crystal & functional & remark & work of separation [J/m²] \\
\hline
Fm-3m CaO(100) on F-43m ScAuSn(110) & ML-r2SCAN+rVV10 & this method failed a lab check & 0.9 \\